Surrogate-model predictions

## Ce(001) on Mo2C(101) (ζ-Fe2N structure)
ML-predicted r2SCAN+rVV10 results
remark: this method has passed no lab check, and failed one on pairs that react
work of separation: 3.97 J/m^2

## Pm-3m ScPt3(100) on Fd-3m Si(100)
ML-predicted r2SCAN+rVV10 results
remark: this method failed a lab check: work of separation
work of separation: 5.25 J/m^2

## ZrNi₃ (0001) [P6₃/mmc]/OsAl₂ (101) [I4/mmm] interface
ML-predicted r2SCAN+rVV10 results
remark: this method failed a lab check: work of separation
work of separation: 4.13 J/m^2

## LaRu₂ (111) [Fd3̄m]/TiSi₂ (001) [Fddd] interface
ML-predicted r2SCAN+rVV10 results
work of separation: 2.89 J/m^2